These calculated values have been blurred a little, so none is exact.

We report the approximate r²SCAN migration energy in the (1 0 0) plane for v_O-mediated F_O diffusion in monoclinic zirconium oxide (P21/c, singly positive) as about 2.48 eV.
What does approximate HSE06 give for the 3D migration energy barrier E_m of Hf hopping between interstitial positions in zinc-blende gallium(III) arsenide (F-43m, doubly positive, unpaired electrons: 2) (remark: The search reached its limit of time before it had tried every likely hop, so a lower path is likelier than usual; If the spin changes on the way, to 0 unpaired electrons, the barrier in r2SCAN could be as low as 0.98 eV; If the spin changes on the way, to 0 unpaired electrons, the barrier in HSE06 could be as low as 1.01 eV)? about 1.6 eV.
According to approximate r²SCAN, the 3D migration energy barrier E_m for He migration by the interstitial mechanism in Al2O3 (R-3c, corundum, charge 0) equals 2.34 eV.
Question: For C hopping between interstitial positions in wurtzite zinc(II) oxide (P63mc, net charge +4), what is the migration energy in the (0 0 1) plane in approximate r²SCAN? Answer: 1.0 eV.
Our approximate r²SCAN estimate of the 3D migration energy barrier E_m for Be migration by the interstitial mechanism in GaP (F-43m, zinc-blende, charge +2) is 0.92 eV.
The table lists the approximate HSE06 3D migration energy barrier E_m for vanadium hopping between interstitial positions in zinc-blende aluminium arsenide (F-43m, net charge 0, unpaired electrons: 5) as about 0.71 eV.
The approximate r²SCAN number for the migration energy in the (0 0 1) plane of Zn hopping between interstitial positions in tetragonal zirconium oxide (P42/nmc, net charge 0) (remark: The r2SCAN search in the smaller supercell gave a path whose top lies 0.3 eV above this path's highest saddle in that same cell; With this defect the whole of the smaller supercell can distort from the tetragonal structure, and fall in r2SCAN by 1.5 eV; The lowest form's or the saddle's largest moves, in the smaller cell and then in HSE06, add up to over 0.8 Å, so HSE06's value is less sure) is about 0.95 eV.
For Hf migration by the interstitial mechanism in CdTe (F-43m, zinc-blende, charge +4), we find the approximate HSE06 3D migration energy barrier E_m to be about 1.85 eV.
For Ge hopping between interstitial positions in 4H-carborundum (P63mc, doubly positive), the migration energy in the (0 0 1) plane expected from approximate r²SCAN is about 2.2 eV.
We report the approximate r²SCAN 3D migration energy barrier E_m for W hopping between interstitial positions in diamond-cubic germanium (Fd-3m, singly positive, unpaired electrons: 1) (remark: The search reached its limit of time before it had tried every likely hop, so a lower path is likelier than usual; If the spin changes on the way, to 3 unpaired electrons, the barrier in r2SCAN in the smaller cell could be as low as 0.66 eV) as 1.20 eV.
Checked the approximate r²SCAN 3D migration energy barrier E_m for Br migration by the interstitial mechanism in ZnSe (F-43m, zinc-blende, charge -1) and got about 0.0 eV.
For the E_m along [0 0 1] of Al hopping between interstitial positions in β-trisilicon tetranitride (P63/m, singly positive), approximate HSE06 yields 0.30 eV.
The 3D migration energy barrier E_m obtained with approximate r²SCAN for Zr hopping between interstitial positions in ordered zinc-blende GeSi (F-43m, singly positive, unpaired electrons: 3) (remark: If the spin changes on the way, to 1 unpaired electrons, the barrier in r2SCAN could be as low as 1.99 eV; If the spin changes on the way, to 1 unpaired electrons, the barrier in HSE06 could be as low as 2.05 eV) is about 1.9 eV.
Approximate HSE06 | K hopping between interstitial positions in 3C-carborundum (F-43m, singly positive, unpaired electrons: 2) (remark: If the spin changes on the way, to 0 unpaired electrons, the barrier in r2SCAN could be as low as 1.42 eV; If the spin changes on the way, to 0 unpaired electrons, the barrier in HSE06 could be as low as 1.24 eV) | 3D migration energy barrier E_m | 1.89 eV
For the 3D migration energy barrier E_m of S hopping between interstitial positions in tetragonal strontium titanium oxide (I4/mcm, doubly positive), approximate r²SCAN yields about 0.93 eV.
